Surrogate-model predictions

At the ML-estimated HSE06 level, the Al_Si substitutional defect and the H-on-Si substitution on neighbouring sites in 4H-SiC (space group P63mc) (remark: shallow levels aren't counted) shows a ε(-3/-4) referenced to the valence band edge of 3.12 eV.
According to ML-predicted HSE06, Br migration by the vacancy mechanism in HfO2 (space group P21/c) (monoclinic, on O's site, paired with a vacancy of O, charge +3) has a migration enthalpy of 2.46 eV.